the interface of Ca0.125Si0.875 with Ge0.75Si0.25 (substrate: Si0.59Ge0.41(001)) was studied in ML-HSE06 + SOC (remark: this method failed a lab check), where its electron barrier from the first layer into the second equals 0.44 eV. Within ML-HSE06 + SOC, the interface of In0.1875Al0.75Ga0.0625As with In0.625Al0.3125Ga0.0625As (substrate: GaAs(001)) (remark: this method failed a lab check) is found to have an electron barrier from the first layer into the second of -0.37 eV. Within ML-HSE06 + SOC, the interface of Ga0.0625In0.9375As with Al0.625In0.375As (substrate: In0.25Ga0.75As(001)) (remark: this method failed a lab check) is found to have an electron barrier from the first layer into the second of 0.91 eV. the interface of GaSb0.25As0.75 with Al0.9375Ga0.0625As0.5625P0.4375 (substrate: InP(001)) was studied in ML-HSE06 + SOC (remark: this method failed a lab check), where its electron barrier from the first layer into the second equals 0.14 eV. the interface of In0.5Al0.125Ga0.375As with Mg0.625Cd0.375Se (substrate: InP(001)) was studied in ML-HSE06 + SOC (remark: this method failed a lab check), where its electron barrier from the first layer into the second equals 0.43 eV. the interface of Sn0.0625Ge0.9375 with Ge0.71875Si0.28125 (substrate: Si0.8125Ge0.1875(001)) was studied in ML-HSE06 + SOC (remark: this method failed a lab check), where its electron barrier from the first layer into the second equals -0.07 eV. Within ML-HSE06 + SOC, the interface of GaSb0.9375As0.0625 with AlSb0.1875As0.8125 (substrate: InP(001)) (remark: this method failed a lab check) is found to have an electron barrier from the first layer into the second of -0.21 eV. Within ML-HSE06 + SOC, the interface of Ga0.5In0.5As with Zn0.125Cd0.875S0.0625Se0.9375 (substrate: GaP(001)) (remark: this method failed a lab check) is found to have an electron barrier from the first layer into the second of -0.33 eV. the interface of AlSb0.1875As0.8125 with GaSb (substrate: Zn0.125Cd0.875Se(001)) was studied in ML-HSE06 + SOC (remark: this method failed a lab check), where its electron barrier from the first layer into the second equals 0.21 eV. Within ML-HSE06 + SOC, AlAs0.875Sb0.125/Si0.0625Ge0.9375 on Si0.8125Ge0.1875(001) (remark: this method failed a lab check) is found to have an electron barrier from the first layer into the second of 0.30 eV. Within ML-HSE06 + SOC, the interface of In0.1875Al0.6875Ga0.125N with In0.0625Al0.375Ga0.5625N (substrate: GaN(0001)) (remark: this method failed a lab check) is found to have an electron barrier from the first layer into the second of 0.01 eV. the interface of In0.0625Al0.75Ga0.1875Sb with In0.3125Al0.5Ga0.1875As (substrate: InP(001)) was studied in ML-HSE06 + SOC (remark: this method failed a lab check), where its electron barrier from the first layer into the second equals -0.34 eV. Within ML-HSE06 + SOC, the interface of Al0.3125Ga0.6875As0.6875P0.3125 with Ga0.625Al0.375As (substrate: GaAs(110)) (remark: this method failed a lab check) is found to have an electron barrier from the first layer into the second of -0.01 eV. Within ML-HSE06 + SOC, Al0.4375Ga0.5625As/GaAs0.3125P0.6875 on GaAs(001) (remark: this method failed a lab check) is found to have an electron barrier from the first layer into the second of -0.18 eV. Within ML-HSE06 + SOC, the interface of In0.1875Ga0.8125As0.5P0.5 with In0.5Al0.3125Ga0.1875P (substrate: GaAs(001)) (remark: this method failed a lab check) is found to have an electron barrier from the first layer into the second of 0.15 eV. Within ML-HSE06 + SOC, the interface of Zn0.125Mg0.875S0.875Te0.125 with Ge0.3125Si0.6875 (substrate: AlAs0.875P0.125(001)) (remark: this method failed a lab check) is found to have an electron barrier from the first layer into the second of -0.59 eV. the interface of Mg0.6875Zn0.3125S with Al0.625In0.375P (substrate: GaAs(001)) was studied in ML-HSE06 + SOC (remark: this method failed a lab check), where its electron barrier from the first layer into the second equals -0.28 eV. Al0.125Ga0.875N/Mg0.1875Zn0.8125O on ZnO(0001) was studied in ML-HSE06 + SOC (remark: this method failed a lab check), where its electron barrier from the first layer into the second equals -0.21 eV. In0.0625Al0.25Ga0.6875N/Al0.125Ga0.875N on GaN(0001) was studied in ML-HSE06 + SOC (remark: this method failed a lab check), where its electron barrier from the first layer into the second equals 0.05 eV. the interface of AlSb with In0.75Ga0.25As0.375Sb0.625 (substrate: InAs0.625Sb0.375(001)) was studied in ML-HSE06 + SOC (remark: this method failed a lab check), where its electron barrier from the first layer into the second equals -1.09 eV. Within ML-HSE06 + SOC, the interface of Cd0.6875Zn0.3125S with Ga0.0625Al0.9375As (substrate: ZnSe(110)) (remark: this method failed a lab check) is found to have an electron barrier from the first layer into the second of 0.67 eV. the interface of Al0.375Ga0.625As0.5625Sb0.4375 with InP (substrate: InP(001)) was studied in ML-HSE06 + SOC (remark: this method failed a lab check), where its electron barrier from the first layer into the second equals -0.47 eV. the interface of Ga0.6875Al0.3125N with Zn0.875Mg0.125O (substrate: AlN(0001)) was studied in ML-HSE06 + SOC (remark: this method failed a lab check), where its electron barrier from the first layer into the second equals -0.64 eV. In0.6875Al0.3125P/In0.75Al0.25As on InP(001) was studied in ML-HSE06 + SOC (remark: this method failed a lab check), where its electron barrier from the first layer into the second equals -0.54 eV. Within ML-HSE06 + SOC, the interface of AlSb0.8125As0.1875 with AlAs (substrate: In0.125Al0.875Sb(001)) (remark: this method failed a lab check) is found to have an electron barrier from the first layer into the second of -0.55 eV. the interface of In0.125Al0.875As0.5Sb0.5 with InP (substrate: InAs(001)) was studied in ML-HSE06 + SOC (remark: this method failed a lab check), where its electron barrier from the first layer into the second equals -0.71 eV. Within ML-HSE06 + SOC, the interface of Ga0.3125Al0.6875As with Mg0.5625Zn0.4375S (substrate: Si0.5Ge0.5(001)) (remark: this method failed a lab check) is found to have an electron barrier from the first layer into the second of 0.01 eV. the interface of In0.0625Ga0.9375As0.125P0.875 with GaP0.625As0.375 (substrate: Al0.875Ga0.125As(001)) was studied in ML-HSE06 + SOC (remark: this method failed a lab check), where its electron barrier from the first layer into the second equals 0.09 eV. the interface of Al0.375Ga0.625As0.875P0.125 with Ga0.125Al0.875P (substrate: AlP(001)) was studied in ML-HSE06 + SOC (remark: this method failed a lab check), where its electron barrier from the first layer into the second equals -0.38 eV. Within ML-HSE06 + SOC, Al0.125Ga0.875Sb/Al0.875Ga0.125As0.125Sb0.875 on GaSb(001) (remark: this method failed a lab check) is found to have an electron barrier from the first layer into the second of 0.33 eV. Within ML-HSE06 + SOC, ZnSe/Cd0.125Mg0.875Se on AlAs0.75Sb0.25(001) (remark: this method failed a lab check) is found to have an electron barrier from the first layer into the second of 0.27 eV. the interface of Ga0.5In0.5P with Ga0.9375In0.0625Sb (substrate: AlAs0.77Sb0.23(110)) was studied in ML-HSE06 + SOC (remark: this method failed a lab check), where its electron barrier from the first layer into the second equals 0.10 eV.